Estimates, from a fitted model

For each compound: ML-estimated compression modulus [GPa]; ML-estimated formation enthalpy [eV per atom]; ML-estimated volume per atom [Å³]
Cr2Rb3F9, 36 -3.10 15.76
Pb3Cr3N, 62 -0.03 18.52
LaCd3N3, 110 -0.32 16.03
InCrSO6, 76 -1.84 12.58
ScSmS3, 80 -2.29 21.4
In5Te2O12, 120 -1.63 12.80
Hf1.8Zr0.2SnC, 160 -0.83 17.12
CN2, 90 0.44 8.61
Co4Nb1.5Sb0.5O9, 160 -1.90 10.87
NiCe2Ge6, 90 -0.64 19.86
Mo3As7, 150 -0.27 17.06
Cd2SiAg2W2O11, 100 -1.83 13.00
TiZnF6, 22 -3.26 12.84
RhBr3, 24 -0.59 25.5
Zr0.8Ti0.2Si, 140 -0.95 17.03
Al0.4Fe0.6O2H, 150 -1.89 8.35
GdClSe, 52 -2.32 26.2
Mn0.98Pr0.06Fe1.95O4, 160 -1.87 11.03
Ti2Zr, 100 -0.04 19.58
Hf0.97Ti0.03Ir3 [Pm-3m], 290 -0.84 15.15
Mn0.58Fe0.348Co0.0387Ga0.3333 [P63/mmc], 120 -0.18 12.86
Bi2Te1.75S1.14O0.05 [R-3m], 40 -0.24 30.5
ZrCoSb0.85Se0.15, 140 -0.80 18.25
Ca0.9Sr0.1VO3 [P-3m1], 170 -2.99 10.93
CaOsO3, 190 -2.03 11.48
In0.539Ta3Se0.2Te3.8, 62 -0.42 25.5
Li3Sm2Si5, 69 -0.51 18.18
Pd1.536Sr0.384Ti1.04O4 [Fd-3m], 190 -2.14 11.23
Al2BaSm2O7, 160 -3.63 12.22
Se2CO, 10 -0.17 21.7
Fe2Ag2BiO4, 90 -1.02 14.02
SnFe2B2, 160 -0.17 10.81